# Approximate values from a learned model

| compound | symmetry | theory | estimated least direct gap with spin-orbit coupling [eV] |
|---|---|---|---|
| orthorhombic strontium bismuth selenide (Sr3Bi2Se6) | Cmcm, #63 | ML-r²SCAN | 0.59 |
| cubic potassium tantalum bromide (KTaBr6) | F-43m, #216 | ML-HSE06 | 2.65 |
| monoclinic BiSbSe4 | C2/c, #15 | ML-HSE06 | 0.81 |
| tetragonal KIn2PTe2 | P-4m2, #115 | ML-r2SCAN+rVV10 | 0.67 |